Estimates, from a fitted model

# ML-estimated thermal conductivity [W/(m K)]
NiAg4Bi2S2O4 is 0.444
FeGa6Ni is 8.9
TiPdRu2 is 31.7
LuNaO8W2 is 2.85
CuCo0.71Sn1.29S4 is 1.30
KCdSb is 1.64
MnPtO4 is 20.7
Ce(CoSb)2 is 3.47
Li3La2GaO6 (P-1, #2) is 2.42
Rb3Ta6AlO18 is 1.76
ordered CdSn0.5Ge0.5As2 is 4.08
BaCaSbS3F (P4/nmm, #129) is 0.88
EuCu2CsS4 is 1.09
Mg3Ga2Si3O12 is 3.99
Ta2PtS6 is 14.9
KAg2I3 is 0.187